Estimates for ideal, clean interfaces

| crystal | functional | remark | result |
|---|---|---|---|
| LaGa2(0001) on TiTc(111) | estimated r²SCAN+rVV10 | - | work of interfacial separation 4.38 J m-2 |
| copper(111)/hafnium carbide (110) interface | estimated r²SCAN+rVV10 | this method has passed no lab check, and failed one on pairs that react | work of separation (WoS) 3.62 J m-2 |
| I4/mmm Y2BiO2(001) on Fm-3m Ar(100) | estimated r²SCAN+rVV10 | this method failed a lab check: work of separation | work of interfacial separation 0.18 J m-2 |
| niobium arsenide (103) on YGe3(001) | estimated r²SCAN+rVV10 | - | work of interfacial separation 1.67 J m-2 |